# Learned estimates of DFT results (not simulated directly)

With ML-r²SCAN, we obtain for Sr2Ir3AuZn4 in No. 115 an ε″ (interband, 1.5 eV) of 27.2.